Calculated results with some random noise added

| formula | space group | system | functional | hopping barrier for long-range diffusion (in all three dimensions) [eV] |
|---|---|---|---|---|
| Sc2O3 | Ia-3 | H(i)^+1, bixbyite | approximate HSE06 | 1.11 |